Surrogate-model predictions (not calculations).

| Crystal | Space group | Theory | Reflectance (dip in reflectance) [%] |
|---|---|---|---|
| PtY₄TeS₂ | P2/m | ML-r2SCAN+rVV10 | 24.1 |
| MgIrPdSb | F-43m | ML-DFT-r2SCAN | 33.9 |
| SnRh₂Nb | Pmmn | ML-DFT-r2SCAN | 50.8 |
| Ga₂Pd₉Mg | P4/mmm | ML-DFT-r2SCAN | 57.9 |
| SrLaPt2Sb2 | P-3m1 | ML-r2SCAN+rVV10 | 29.1 |
| Y16Ga8CuPd8Ru7 | I4mm | ML-DFT-r2SCAN | 45.4 |
| Ir₄Cr₃Fe | Pmmm | ML-DFT-r2SCAN | 60.7 |
| Ga₃AgZn | P2₁/m | ML-DFT-r2SCAN | 77.1 |
| Cu4Ni2In5 | P2/m | ML-DFT-r2SCAN | 59.7 |
| MoGaAl | Amm2 | ML-DFT-r2SCAN | 42.2 |
| ScSrTeSe | R3m | ML-r2SCAN+rVV10 | 13.3 |
| Sr15Al8Zn12Bi20 | Pm | ML-r2SCAN+rVV10 | 44.6 |
| SmFeGa | P63/mmc | ML-DFT-r2SCAN | 44.4 |
| Ir₉RuCr₂ | P4/mmm | ML-DFT-r2SCAN | 65.6 |
| Al₂Zr₂Y | Cmcm | ML-DFT-r2SCAN | 52.0 |
| Gd6P2Ir3O11 | C2/m | ML-DFT-r2SCAN | 19.3 |
| Y8PSe4S3 | R-3m | ML-DFT-r2SCAN | 11.0 |
| Y2InAg3Al4 | P-4m2 | ML-DFT-r2SCAN | 47.9 |
| PtIrB₄ | I4₁/amd | ML-DFT-r2SCAN | 38.0 |
| Cu₂SeAl₃ | P4/mmm | ML-DFT-r2SCAN | 55.6 |
| Al₂TaMn | P4/mmm | ML-DFT-r2SCAN | 46.4 |
| Sc6CrAl2 | P-62m | ML-DFT-r2SCAN | 41.6 |
| Ga₂Zn₅Mg₂Sr₃Ge | I4mm | ML-DFT-r2SCAN | 51.3 |
| GaMn₂O₆ | P-31m | ML-r2SCAN+U | 15.6 |